Surrogate-model predictions

1. zinc-blende AlAs, nearest-neighbour configuration of one Cd atom in place of a host Al atom and a vacancy left by a missing Al atom: ML-HSE06 (remark: shallow levels aren't counted) transition level below conduction band (-2/-3) 0.67 eV
2. wurtzite AlN (P63mc), complex of La replacing an Al atom and a Li_i interstitial: estimated HSE06 (remark: shallow levels aren't counted) +1/-1 level below the conduction band minimum 0.31 eV